Rough figures, taken from calculations and perturbed at random

A Ti_Hf substitution next to a lithium atom at an interstitial site in monoclinic HfO2 in P21/c was studied in approximate HSE06, where its 0/-1 level, VBM-referenced equals 5.56 eV.
Within approximate HSE06, a Sb_Si substitution beside Sb replacing a Si atom in silicon is found to have a neutral binding energy of -0.26 eV.
Ge occupying one Si site in the first coordination shell of the Al_Si substitutional defect in low quartz (SiO2) was studied in approximate HSE06, where its binding energy (positive if they attract) (Al_Si(0) + Ge_Si(0) → Al_Si–Ge_Si(0)) equals -0.28 eV.
The S_As-V_As pair in zinc-blende GaAs was studied in approximate HSE06 (remark: the host may rearrange around S_As–v_As(0); S_As–v_As(-1) can rearrange into a lower defect; the host may rearrange around S_As–v_As(-1); S_As–v_As can rearrange into a lower defect), where its 0/-1 thermodynamic level (from VBM) equals 1.17 eV.
A fluorine atom at an interstitial site beside oxygen substituting for fluorine in α-CaF2 was studied in approximate HSE06 (remark: O_F–F_i(+1) has rearranged away from the named sites; the host may rearrange around O_F(+1)), where its defect-pair binding energy for O_F(+1) + F_i(0) → O_F–F_i(+1) equals 1.4 eV.
The Mg_Al-O_N pair in wurtzite AlN was studied in approximate HSE06, where its Fermi-level-dependent binding energy at the conduction band's bottom equals 0.2 eV.
N on the P site paired with a H interstitial in zinc-blende GaP in F-43m was studied in approximate HSE06, where its binding energy in the neutral charge state equals 1.33 eV.
Within approximate HSE06, Ti on Al's site next to Zn on Al's site in α-Al2O3 is found to have a complex binding energy with E_F at mid-gap of 0.87 eV.
The silicon vacancy in orthorhombic Si2N2O was studied in approximate HSE06 (remark: the host may rearrange around v_Si(-2); v_Si can rearrange into a lower defect), where its E(0/-2) − E_VBM equals 3.23 eV.
Within approximate HSE06, Fe on Ga's site next to interstitial N in wurtzite GaN is found to have a pair binding energy (Fe_Ga(0) + N_i(+1) → Fe_Ga–N_i(+1)) of 0.63 eV.
Substitutional P on the Si sublattice beside P on the Si site in 4H-SiC in P63mc was studied in approximate HSE06, where its transition level for +2/+1 relative to the VBM equals 2.65 eV.
Within approximate r2SCAN, In migration by the vacancy mechanism in La2O3 in P-3m1 (hexagonal, on La's site, paired with a vacancy of La, charge -3) is found to have a migration barrier (within the (0 0 1) plane) of 1.45 eV.
Within approximate HSE06, a complex of aluminum in place of one gallium atom and an extra, interstitial gallium atom in beta-Ga2O3 in C2/m is found to have a pair binding energy for a Fermi level at mid-gap of 0.01 eV.
Within approximate HSE06, C on the Si site next to C at a Si site in β-Si3N4 (remark: C_Si–C_Si(-4) may not be converged; C_Si(-4) can rearrange into a lower defect; some electrons of C_Si(-4) may be the host's own; C_Si(-4) may not be converged) is found to have a binding energy for E_F pinned at the conduction band's bottom of -0.3 eV.
The nearest-neighbour pair of the H_i defect and one F atom in an interstitial position in InGaZnO4 in P2/m (an ordered alloy) was studied in approximate HSE06 (remark: F_i–H_i(+2) is lower with its parts further apart; the host may rearrange around F_i–H_i(+2)), where its E(+2/+1) − E_VBM equals 0.39 eV.
Within approximate HSE06, the Zr-on-Y substitution next to a single O interstitial in cubic Y2O3 in Ia-3 is found to have a charge-conserving binding energy for Zr_Y(+1) + O_i(-2) → Zr_Y–O_i(-1) of 0.62 eV.